Machine-learning estimates, not calculations

Within ML-r2SCAN+rVV10, P63/mmc PtSb(10-10) on P21/m NbSe3(001) is found to have a work of separation of 0.51 J/m².
Within ML-r2SCAN+rVV10, BaMoO4 (001)/NaErS2 (10-14) is found to have a work of separation of 0.77 J/m².
the B-terminated TaB2 (0001)/TiAl (101) interface was studied in ML-r2SCAN+rVV10 (remark: this method has passed no lab check, and failed one on pairs that react), where its work of separation equals 4.16 J/m².
cubic GeTe (110)/Cs2TeCl6 (110) was studied in ML-r2SCAN+rVV10, where its work of separation equals 0.24 J/m².
Within ML-r2SCAN+rVV10, TiH2 (101)/CaSe (100) (remark: this method failed a lab check: work of separation) is found to have a work of separation of 0.54 J/m².
Within ML-r2SCAN+rVV10, Pnma LaLuO3(100) on Fd-3m ZnGa2O4(110) is found to have a work of separation of 2.52 J/m².
Ba2MgWO6 (110)/SnO2 (100) was studied in ML-r2SCAN+rVV10, where its work of separation equals 1.33 J/m².
Within ML-r2SCAN+rVV10, BaI2 (100)/RbLaO2 (10-14) is found to have a work of separation of 0.31 J/m².